Estimates, from a fitted model

For each compound: ML-estimated atomic volume [Å³]; ML-estimated energy of formation [eV per atom]; ML-estimated Debye temperature [K]; ML-estimated melting point [kelvins]; ML-estimated bulk modulus B [GPa]
Fe5Ge3O12: 10.7 -1.76 500 1586 150
Li3In3Ag4S2O12: 13.4 -1.48 286 1087 66
Eu3Si2S4: 24 -1.73 269 1587 49
KInTe2O8: 14.8 -1.45 311 1360 53
Mn2NiC10O10: 15.3 -0.86 355 909 42
Cu4F6O: 11.5 -1.65 350 1060 73
Rb4S3: 35 -1.13 163 877 18
Eu3TiAs5: 24 -1.18 231 1550 55